A fitted model's guesses for materials that may not exist (not calculations).

Calculations on a phosphorus substitutional on tellurium in rhombohedral ordered Mg0.2Cd0.8Te (R3m) (under the most favorable growth conditions for the defect) with ML-r2SCAN+rVV10 with HSE06 band edges (remark: further charges may be stable) yield a formation energy with Fermi level in mid gap of 0.5 eV.
Calculations on Tb4Mg14Al6Si6Rh7 (R3) with ML-r2SCAN (remark: without LO-TO splitting) yield a highest zone-center phonon frequency of 397 cm-1.
Calculations on monoclinic Si4Sn3Te9PbS3 (Cc) with ML-r2SCAN+rVV10 yield a mean lattice thermal conductivity with one isotope of each element at 300 K by the Boltzmann equation in r2SCAN of 0.4 W/(m K).
With ML-r2SCAN, we obtain for cubic AlIrCuTa (F-43m) (remark: without LO-TO splitting) a highest zone-center phonon frequency of 294 cm-1.
With ML-r2SCAN+rVV10 with HSE06 band edges, we obtain for single-layer PbI2 in contact with Cd(10-10) (remark: this method failed a lab check) an electron barrier of -0.2 eV.
Calculations on monoclinic Hf4MgLa8O20(001) (Pm) with ML-r2SCAN+U yield a surface energy of 1.0 J/m2.
Calculations on V13Mo13Au6 (C2/m) with ML-r2SCAN+rVV10 yield a shear modulus of 80 GPa.
Calculations on C12H13IN2O4 (P21) with ML-r2SCAN+U yield a bulk modulus of 12 GPa.